Calculated results with some random noise added

{"formula": "3C-SiC", "sg": "F-43m", "case": "C on Si's site next to O on C's site", "xc": "approximate HSE06", "stabilization energy of the pair in C_Si(0) + O_C(+1) → C_Si–O_C(+1) [eV]": 2.03}